# Learned estimates of DFT results for known or invented materials

crystal, symmetry, case, functional, remark, result
zinc ruthenium selenide Zn3RuSe8, R-3, -, ML-r2SCAN, -, widest phonon gap 14 cm-1
HfSc2TaTi2 intermetallic, R-3m, -, ML-r2SCAN+D4, -, Young's modulus 116 GPa
Be2SnSiAs4, I-4, Li dopant on a Be site (Li_Be), ML-HSE06, further charges may be stable, transition level below conduction band (0/-1) 1.30 eV
barium magnesium aluminum nitride Ba2MgAl2N4, C2/m, -, ML-r2SCAN+rVV10 shifted to the HSE06 gap, -, birefringence at long wavelengths 0.086
NbAlPt2 intermetallic, P4/mmm, -, ML-r2SCAN, -, interband ε2 (0.5 eV) 48
Si8H6F3SnO, P-1, -, ML-r2SCAN+rVV10, -, volume 16.6 Å³ per atom
rubidium ruthenium bromide Rb2RuBr6, C2/m, -, ML-r2SCAN+rVV10 shifted to the HSE06 gap, -, refractive index at 589 nm 2.33
BaSr7Y12Au8 intermetallic, P-1, -, ML-r2SCAN, -, estimated band gap with spin-orbit coupling 0.00 eV